orthorhombic VZnY2O6 (space group No. 69); ML-r²SCAN+U and HSE06; ε_0 − ε_∞: 19
rhombohedral CaSrTeSe6S (space group No. 148); ML-r²SCAN and r²SCAN+rVV10; ε_0 − ε_∞: 12
monoclinic Ga3Ti6Th3F44 (space group No. 12); ML-r2SCAN; ε_0 − ε_∞: 7
AgGa(SO4)2 (space group C2/m); ML-r²SCAN and HSE06; ε_0 − ε_∞: 5
monoclinic Sm5As2O10Cl (space group No. 12); ML-r2SCAN; ε_0 − ε_∞: 17
rhombohedral CaP2S6 (space group No. 146); ML-r²SCAN and r²SCAN+rVV10; ε_0 − ε_∞: 2.9
monoclinic CdSbO3 (space group No. 14); ML-r2SCAN; ε_0 − ε_∞: 19
orthorhombic TiBiCsS4 (space group No. 19); ML-r²SCAN and r²SCAN+rVV10; ε_0 − ε_∞: 14
NaTaO3 (space group R3c); ML-r2SCAN; ε_0 − ε_∞: 54
monoclinic Ge2As2S9 (space group No. 13); ML-r²SCAN and r²SCAN+rVV10; ε_0 − ε_∞: 2.0
orthorhombic FeMg2K2H8 (space group No. 55); ML-r2SCAN; ε_0 − ε_∞: 5
cubic dirubidium hexafluoromanganate (Rb2MnF6) (space group No. 225); ML-r²SCAN+U and HSE06; ε_0 − ε_∞: 2.6